Within ML-r2SCAN, Al3Cu8Zn in R3m is found to have a ΔEf of -0.1 eV per atom.
Within ML-r²SCAN+rVV10, NiSnTe2 in P-3 is found to have an average linear thermal expansion coefficient at 300 K of 15 ppm/°C.
a Ga3As(210) slab in Pnma was studied in ML-r2SCAN, where its vacuum work function equals 4.4 eV.
Cs5Pa2Si3Te3As7 in Pca2_1 was studied in ML-HSE06+SOC, where its electron effective mass equals 6 m0.
Within ML-r²SCAN+rVV10 with HSE06 band edges, interstitial H in Y3Au3Bi4 in I-43d (remark: further charges may be stable) is found to have an E(0/−1) - E_VBM of 0.6 eV.
a β-Ga1.25Al0.75O3/β-Ga0.75Al1.25O3 heterostructure, (001) orientation, at the in-plane lattice constant of β-Lu2O3 was studied in an ML model of a dielectric-dependent hybrid+SOC (remark: this method failed a lab check), where its CBO (β-Al1.25Ga0.75O3 relative to β-Al0.75Ga1.25O3) equals 0.5 eV.
Within ML-r²SCAN+rVV10, the neutral Te vacancy in BiP3Te6 in P2_1/m (in the tellurium-rich limit) is found to have a formation enthalpy of 0.8 eV.
CuHgPS4 in Pm was studied in ML-r2SCAN, where its mh equals 1.1 m0.
Within ML-r2SCAN, a HgCr2SnP4(211) slab in I-4 is found to have a surface energy σ of 0.7 J m-2.
Within an ML model of a dielectric-dependent hybrid+SOC, an Y0.5Bi0.5Sc0.75Lu0.25O3/CaHfO3 heterostructure, (001) orientation, at the in-plane lattice constant of CaHfO3 (remark: this method failed a lab check) is found to have a VBO (Y0.5Bi0.5Sc0.75Lu0.25O3 relative to CaHfO3) of 1.3 eV.
Within ML-RPBE, a Nb5Sb4(110) slab in I4/m is found to have an adsorption energy of CH3 calculated with the RPBE functional of 0.8 eV.
Within ML-r2SCAN, amorphous Ge8As22S70 (at.%) (remark: a learned potential made the glass) is found to have a static dielectric constant of 6.9.
Within ML-r²SCAN+rVV10 with HSE06 band edges, BN(110) [F-43m] grown on BaGeO3(110) [Pm-3m], fit 4 is found to have a VBO (BN relative to BaGeO3) of 1.0 eV.
Within ML-r2SCAN, Ti3CrMn4 in P4/mmm is found to have a K0 of 84 GPa.
Within ML-r²SCAN+rVV10, amorphous (ZnO)0.73(GeO2)0.14(WO3)0.13 (remark: a learned potential made the glass) is found to have an E_form of -1.8 eV per atom.
Within ML-r2SCAN, paired Ru-on-Sc and Sc-on-Ru antisites in ScRuSn4 in I4/mcm (charge: 0) is found to have a swap energy ΔE_swap for two nearby atoms of 2.2 eV.
Within ML-LDA, Ti5Nb10Al6Ag6 in I4mm is found to have a ΔEf of -0.2 eV per atom.
Within ML-r2SCAN, LaTaPt2Sn2 in Pmn21 is found to have an ε_elec from r2SCAN of 19.
Na5PI2 in R-3m was studied in ML-r2SCAN, where its modulus of rigidity (G) equals 10 GPa.
Within ML-r²SCAN+rVV10, amorphous Ge4Sb41Se55 (at.%) (remark: a learned potential made the glass) is found to have an E_form of -0.2 eV per atom.
The (210) face of TiSi (titanium monosilicide) in Pnma was studied in ML-RPBE, where its E_ads(H) from RPBE equals -0.1 eV.
a Cs2Na2Se(10-14) slab in R-3m was studied in ML-r²SCAN+rVV10, where its vacuum work function equals 2.0 eV.
Within ML-HSE06, As-site Ge in ordered InAs0.75P0.25 in P-43m (remark: further charges may be stable) is found to have an E(+1/0) - E_VBM of 0.0 eV.
Within an ML model of the study of a defect (r²SCAN+rVV10, against HSE06's band edges), interstitial C in Li2Sr2Sn2Te5 in P-3m1 (remark: further charges may be stable) is found to have a defect formation energy E_f (EF at midgap, most favorable chemical potentials) of 4.2 eV.